Q: What does ML-DFT-r2SCAN give for Ba2NdAlO5 [P2_1/c]?
A: The elastic stiffness constant C12 is 58 GPa.

Q: What does ML-r2SCAN+rVV10 give for AgBiSe2 [I-42d]?
A: The elastic stiffness constant C12 is 41 GPa.

Q: What does ML-DFT-r2SCAN give for HfSi2O6 [C2/c]?
A: The elastic stiffness constant C12 is 65 GPa.

Task: estimate the ML-r2SCAN+rVV10 result for Rb2Ba3Cu2Bi2S10 [P1].
Answer: elastic stiffness constant C12 20 GPa

Task: estimate the ML-DFT-r2SCAN result for Fe2AgIr2PtAu4 [Fm-3m].
Answer: elastic stiffness constant C12 170 GPa

Task: estimate the ML-DFT-r2SCAN result for Y6NiSb2 [P-62m].
Answer: elastic stiffness constant C12 45 GPa

Task: estimate the ML-DFT-r2SCAN result for Hf4Ir3Mg [Pm].
Answer: elastic stiffness constant C12 132 GPa

Q: What does ML-DFT-r2SCAN give for LuO2 [Pnnm]?
A: The elastic stiffness constant C12 is 120 GPa.

Q: What does ML-DFT-r2SCAN give for NiCo3Sc3S5 [R3]?
A: The elastic stiffness constant C12 is 70 GPa.

Q: What does ML-DFT-r2SCAN give for Nb21Ga2Mo3 [Cmmm]?
A: The elastic stiffness constant C12 is 147 GPa.

Task: estimate the ML-r2SCAN+U result for V2(TeO4)(Te2O7) [P-1].
Answer: elastic stiffness constant C12 16 GPa

Q: What does ML-DFT-r2SCAN give for Y6Zn2B [Cmmm]?
A: The elastic stiffness constant C12 is 32 GPa.

Task: estimate the ML-DFT-r2SCAN result for Ba4ZrN4 [P-1].
Answer: elastic stiffness constant C12 40 GPa

Q: What does ML-DFT-r2SCAN give for ZrVMo4 [P-3m1]?
A: The elastic stiffness constant C12 is 164 GPa.

Q: What does ML-r2SCAN+rVV10 give for C10H8Br2HgO2S2 [C2/c]?
A: The elastic stiffness constant C12 is 8 GPa.

Q: What does ML-DFT-r2SCAN give for B2OS2 [P6_3/mmc]?
A: The elastic stiffness constant C12 is 54 GPa.

Task: estimate the ML-DFT-r2SCAN result for MoO [R3m].
Answer: elastic stiffness constant C12 163 GPa

Task: estimate the ML-DFT-r2SCAN result for ScNiSn2 [Cmcm].
Answer: elastic stiffness constant C12 66 GPa

Task: estimate the ML-DFT-r2SCAN result for ScGe2O4 [I4/mmm].
Answer: elastic stiffness constant C12 87 GPa

Q: What does ML-DFT-r2SCAN give for Ru5NiGe6 [P2/m]?
A: The elastic stiffness constant C12 is 152 GPa.

Q: What does ML-DFT-r2SCAN give for CaB3N4H [P2_1/c]?
A: The elastic stiffness constant C12 is 58 GPa.

Task: estimate the ML-DFT-r2SCAN result for PdPt2Au9 [P4/mmm].
Answer: elastic stiffness constant C12 160 GPa

Q: What does ML-DFT-r2SCAN give for Mg3Pt4In [I4/mmm]?
A: The elastic stiffness constant C12 is 108 GPa.

Task: estimate the ML-DFT-r2SCAN result for YIrGa4Sc2 [P4/mmm].
Answer: elastic stiffness constant C12 61 GPa